Surrogate-model predictions

{"formula": "gallium arsenide (GaAs)", "case": "Zn_Ga-Fe_i pair", "xc": "ML-predicted DFT-HSE06", "binding energy (positive if they attract) (Zn_Ga(-1) + Fe_i(+1) + h⁺ → Zn_Ga–Fe_i(+1)) [eV]": 0.5}
{"formula": "diamond cubic Si", "sg": "Fd-3m", "case": "interstitial Li next to interstitial Mn", "xc": "surrogate DFT-HSE06", "remark": "shallow levels aren't counted", "transition level above valence band (+2/+1) [eV]": 0.62}
{"formula": "indium phosphide (InP)", "case": "C_In-Si_In pair", "xc": "ML-DFT-HSE06", "binding energy (positive if they attract) (between neutral defects) [eV]": 0.57}
{"formula": "4H-silicon carbide", "case": "Ge_Si-Cr_i pair", "xc": "surrogate DFT-HSE06", "binding energy (positive if they attract) (Ge_Si(0) + Cr_i(-1) → Ge_Si–Cr_i(-1)) [eV]": -0.02}
{"formula": "2H-tungsten disulfide", "sg": "P6_3/mmc", "case": "C_W-Mn_W pair", "xc": "ML-predicted DFT-HSE06", "binding energy (positive if they attract) (C_W(-1) + Mn_W(0) → C_W–Mn_W(-1)) [eV]": 0.53}
{"formula": "CaF2", "sg": "Fm-3m", "case": "As on Ca's site next to a vacancy of F", "xc": "estimated DFT-HSE06", "remark": "shallow levels aren't counted", "transition level above valence band (+3/+2) [eV]": 2.02}
{"formula": "rutile tin dioxide", "sg": "P4_2/mnm", "case": "K_Sn-Fe_i pair", "xc": "ML-predicted DFT-HSE06", "binding energy (positive if they attract) (K_Sn(-2) + Fe_i(+2) → K_Sn–Fe_i(0)) [eV]": 3.26}
{"formula": "m-hafnium oxide", "case": "C_O-Mo_Hf pair", "xc": "estimated DFT-HSE06", "remark": "shallow levels aren't counted", "transition level below conduction band (+6/+4) [eV]": 3.77}